Predictions of a model fitted to DFT for known or invented materials (not calculations)

MoIr<sub>4</sub>Cu (space group C2/m) by ML-r2SCAN meta-GGA => max. plasma freq. 6.05 eV
C<sub>4</sub>H<sub>9</sub>KO<sub>7</sub> (space group P-1) by ML-r²SCAN+rVV10 => density ρ 1.78 g cm⁻³